Approximate values from a learned model for possibly hypothetical materials (not first-principles results):

Calculations on Pd1 Pr1 Si1 in Imma, #74 with ML-r2SCAN meta-GGA yield a shear modulus of 45 GPa.
Calculations on Au2 Co6 Zr1 in P4₂/mnm, #136 with ML-r2SCAN meta-GGA yield a plasma frequency of 3.7 eV.
With ML-r2SCAN+rVV10, we obtain for Hg3 Na6 S6 Sn2 Te7 in P1̄, #2 a shear modulus of 11 GPa.
With ML-r2SCAN with HSE06 band edges, we obtain for a zirconium substitutional on lanthanum in Cu1 La3 S7 Si1 in P6₃, #173 (under the most favorable growth conditions for the defect) (remark: further charges may be stable) a formation energy with Fermi level in mid gap of 0.8 eV.
With ML-r2SCAN meta-GGA, we obtain for SeO3 in P1 (remark: without LO-TO splitting) a highest zone-center phonon of 1056 cm-1.
With ML-r2SCAN with HSE06's shift, we obtain for Al₃₂.₂₃Mg₈.₂₆Nb₀.₈₃O₅₈.₆₈ glass (remark: a learned potential made the glass; this method failed a lab check) a predicted Tauc gap of 5.0 eV.
With ML-r2SCAN+rVV10, we obtain for Zn₂₃.₃Al₁₂.₅Ti₇.₃O₅₆.₈ glass (remark: a learned potential made the glass) a Young's modulus of 107 GPa.
With ML-r2SCAN meta-GGA, we obtain for Li4SiS4 in P-42m a static dielectric constant of 8.